Neural-network predictions for materials that may not exist:

| Compound | Theory | Remark | Work of separation (WoS) [J/m²] |
|---|---|---|---|
| Ta-terminated ε-Fe2N-structured ditantalum nitride (10−11) covered by rhodium(001) | ML-r2SCAN+rVV10 | this method failed a lab check | 5.95 |
| calcium hexaboride-structured yttrium hexaboride (111) covered by vanadium(110) | ML-r2SCAN+rVV10 | this method failed a lab check | 3.82 |
| α-MoB-structured molybdenum monoboride (112) covered by palladium(001) | ML-r2SCAN+rVV10 | this method failed a lab check | 4.28 |
| rutile-structured magnesium fluoride (110) covered by silver(001) | ML-r2SCAN+rVV10 | this method failed a lab check | 0.52 |
| ThH2-structured diplatinum silicide (100) covered by niobium(110) | ML-r2SCAN+rVV10 | this method failed a lab check | 4.21 |
| Mg(0001) on Al-ended V2AlC(0001) (211 MAX structure) | ML-r2SCAN+rVV10 | this method failed a lab check | 1.79 |
| rock salt-structured lithium fluoride (110) covered by palladium(111) | ML-r2SCAN+rVV10 | this method failed a lab check | 0.64 |
| Sn(100) on Pd2Si(11−21) (Fe2P structure) | ML-r2SCAN+rVV10 | this method failed a lab check | 1.82 |
| cubic perovskite-structured strontium molybdate(IV) (110) covered by antimony(0001) | ML-r2SCAN+rVV10 | this method failed a lab check | 0.65 |
| titanium dioxide (001) (brookite type) covered by Cu₃Au(111) | ML-r2SCAN+rVV10 | this method failed a lab check | 0.90 |
| Cu(001) on Mo2N(101) (anti-anatase structure) | ML-r2SCAN+rVV10 | this method failed a lab check | 2.96 |
| RuAl(110) on TiSi(210) (FeB structure) | ML-r2SCAN+rVV10 | this method failed a lab check | 3.83 |
| TiO2-terminated cubic perovskite-structured strontium titanate (001) covered by osmium(0001) | ML-r2SCAN+rVV10 | this method failed a lab check | 1.76 |
| orthorhombic perovskite-structured lanthanum indate (010) covered by titanium nitride (001) | ML-r2SCAN+rVV10 | this method failed a lab check | 2.34 |
| Tl(0001) on CaTiO3(001) (orthorhombic perovskite structure) | ML-r2SCAN+rVV10 | this method failed a lab check | 0.52 |
| B-terminated aluminium diboride-structured magnesium diboride (10−14) covered by iridium(111) | ML-r2SCAN+rVV10 | this method failed a lab check | 3.58 |
| CoAl(110) on Y2Si2O7(110) (thortveitite structure) | ML-r2SCAN+rVV10 | this method failed a lab check | 1.04 |
| rock salt-structured scandium nitride (001) covered by beryllium(0001) | ML-r2SCAN+rVV10 | this method failed a lab check | 1.33 |
| Pd(111) on PdCoO2(01−12) (delafossite structure) | ML-r2SCAN+rVV10 | this method failed a lab check | 2.16 |
| scheelite-structured calcium molybdate (001) covered by CuAu(101) | ML-r2SCAN+rVV10 | this method failed a lab check | 0.52 |
| CuAu(101) on O-ended PdCoO2(0001) (delafossite structure) | ML-r2SCAN+rVV10 | this method failed a lab check | 2.35 |
| wurtzite-structured aluminum nitride (10−10) covered by ruthenium aluminide (110) | ML-r2SCAN+rVV10 | this method failed a lab check | 2.61 |
| monazite-structured lanthanum phosphate (001) covered by copper(111) | ML-r2SCAN+rVV10 | this method failed a lab check | 0.70 |
| Au(001) on Nb2O5(100) (B-type pentoxide structure) | ML-r2SCAN+rVV10 | this method failed a lab check | 0.65 |
| cubic perovskite-structured SrVO₃(110) covered by gallium(010) | ML-r2SCAN+rVV10 | this method failed a lab check | 0.95 |
| FeB-structured zirconium monosilicide (210) covered by platinum(001) | ML-r2SCAN+rVV10 | this method failed a lab check | 4.85 |
| scheelite-structured YLF(112) covered by hafnium(0001) | ML-r2SCAN+rVV10 | this method failed a lab check | 0.92 |
| Si-terminated 312 MAX-structured titanium silicon carbide (0001) covered by iridium(111) | ML-r2SCAN+rVV10 | this method failed a lab check | 4.67 |
| MoSi-terminated A15-structured trimolybdenum silicide (001) covered by ruthenium(0001) | ML-r2SCAN+rVV10 | this method failed a lab check | 4.69 |
| Ru(0001) on NaTaO3(010) (orthorhombic perovskite structure) | ML-r2SCAN+rVV10 | this method failed a lab check | 0.74 |
| Ag(111) on ZrSi2(111) (C49 structure) | ML-r2SCAN+rVV10 | this method failed a lab check | 1.84 |
| fluorite-structured calcium fluoride (111) covered by ruthenium aluminide (110) | ML-r2SCAN+rVV10 | this method failed a lab check | 0.47 |